glassy MgGeTeSe (atomic ratio Mg:Ge:Te:Se = 7:4:61:28) was studied in ML-r2SCAN+rVV10 (remark: a learned potential made the glass), where its dens. equals 5.23 g/cm3.
Within ML-r2SCAN meta-GGA, AgInMgZr (space group Pmmm, no. 47) is found to have a free-carrier plasma frequency of 4.28 eV.
Be49C17N10 (space group Cm, no. 8) (temperature: 300) was studied in ML-r2SCAN meta-GGA, where its directionally averaged lattice thermal conductivity κ_l at 300 K for a monoisotopic composition (Peierls–Boltzmann equation, r2SCAN) equals 29.0 W/m·K.
Zr in Ta at 800 K was studied in ML-r2SCAN meta-GGA, where its grain boundary segregation free energy equals -0.52 eV.
glassy Si22.8Ta11.2Al1.1O44.1N20.8 was studied in ML-r2SCAN meta-GGA (remark: a learned potential made the glass), where its per-atom formation energy equals -2.22 eV/atom.
LiAgAu2Ti2O6 (space group C2) was studied in ML-r2SCAN meta-GGA, where its high-frequency dielectric constant equals 7.67.
glassy Si28.7B3.9Li2.8O64.6 was studied in ML-r2SCAN+rVV10 (remark: a learned potential made the glass), where its dens. equals 2.19 g/cm3.
Within ML-r2SCAN meta-GGA, Ga3Mg5 (space group I4/mcm, no. 140) is found to have an E_f of -0.12 eV/atom.
Within ML-r2SCAN meta-GGA, BeC6Si2Ti7 (space group C2/c, no. 15) is found to have an E_f of -0.82 eV/atom.
Within ML-r2SCAN+rVV10, CdI8Pb3 (space group R-3m, no. 166) (T/K = 300) is found to have a phonon thermal conductivity of the isotopically pure crystal of 0.58 W/m·K.
O6Sc3Ti (space group Ia-3, no. 206) was studied in ML-r2SCANh (remark: without LO-TO splitting), where its highest optical phonon frequency at Γ equals 663 cm⁻¹.
Within ML-r2SCAN meta-GGA, CoPt6Cu5 (space group Cmmm) is found to have a free-carrier plasma frequency of 5.26 eV.
TiGe2 on 3C-SiC(001) was studied in ML-r2SCAN meta-GGA, where its interfacial energy γ equals 2.03 J m⁻².
Within ML-r2SCAN meta-GGA, GeSc5Se5 (space group C2/m, no. 12) is found to have a bulk resistivity at room temperature of 29.0 μΩ cm.
CoIrVZn (space group F-43m, no. 216) was studied in ML-r2SCAN meta-GGA, where its free-carrier plasma frequency equals 2.67 eV.
Within ML-r2SCAN meta-GGA, Ca2Ag7Al12 (space group P-3) is found to have an estimated bandgap of 0.00 eV.
Within an ML model of the study of a defect (r2SCAN+rVV10, against HSE06's band edges), aluminum-site silicon (SiAl) in ordered In0.875Al0.125Sb (space group F-43m, no. 216) (remark: further charges may be stable) is found to have a defect formation energy for a midgap Fermi level, minimized over the allowed atomic chemical potentials of 0.69 eV.
Ru(10-10)/Bi2Se3 monolayer was studied in ML-r2SCAN+rVV10, where its W_ad (unrelaxed) equals 4.36 J m⁻².
Ca2Mg6Nb2O19V6 (space group R3m, no. 160) was studied in ML-r2SCAN+U, where its hole effective mass m_p* equals 7.7 m₀.
Mg migration by the interstitial mechanism in Mg2Sb2O7 (space group Fd-3m) (charge: 2, path: the easiest) was studied in ML-r2SCAN on a learned potential's paths, where its migration barrier equals 1.32 eV.
Tin-site aluminum (AlSn) in ordered Sn0.5Ge0.5Te (space group R3m, no. 160) was studied in ML-r2SCAN+rVV10 with HSE06 band edges (remark: further charges may be stable), where its (0/−1) CTL above the VBM equals 0.02 eV.
Within ML-r2SCAN with hybrid band edges, the amorphous Ba0.7Ga0.3O0.99N0.11/InP interface (remark: a learned potential made the glass; this method failed a lab check) is found to have a ΔE_c (insulator relative to the semiconductor) of 1.54 eV.
B-ended NbB2(0001) (aluminium diboride type) covered by TiN(001) was studied in ML-r2SCAN+rVV10 (remark: this method failed a lab check), where its work of separation W_sep equals 2.32 J m⁻².
GeInS3 (space group P-31m, no. 162) was studied in ML-r2SCAN meta-GGA, where its ε_∞ (r2SCAN) equals 6.59.
Within ML-HSE06 hybrid DFT, Cs3Ce2AcSe6 (space group C2/m) is found to have an estimated bandgap of 3.14 eV.
glassy Si27.3Sr6.8B1.8O64.1 was studied in ML-r2SCAN+rVV10 (remark: a learned potential made the glass), where its dens. equals 2.72 g/cm3.
Cd2O2SZn(110) surface (space group Cmc2_1, no. 36) was studied in ML-r2SCAN+rVV10, where its surface energy σ equals 0.82 J m⁻².
Within ML-DD-RSH-CAM, a fluorine vacancy defect (VF) in AsF9MoO (space group P2_1/c, no. 14) (remark: further charges may be stable) is found to have a (0/−1) CTL above the VBM of 8.40 eV.
FK3Se(110) surface (space group Pm-3m, no. 221) was studied in ML-r2SCAN+rVV10, where its VBM depth below vacuum equals 2.41 eV.
Within an ML model of the study of adsorption in HSE06 (starting from r2SCAN's structures), AlHf6NiSb(11-22) surface (space group P-62c, no. 190) is found to have a H adsorption energy (HSE06) of -1.40 eV.
glassy GeSO (atomic ratio Ge:S:O = 7:79:14) was studied in ML-r2SCAN meta-GGA (remark: a learned potential made the glass), where its ε(0) equals 5.07.
Within ML-HSE06 + spin-orbit coupling, the Hg0.3125Cd0.4375Mg0.25S/In0.4375Al0.5Ga0.0625As interface, coherently strained to (001)-oriented InP (remark: this method failed a lab check) is found to have a ΔE_c (second layer relative to the first layer) of 0.58 eV.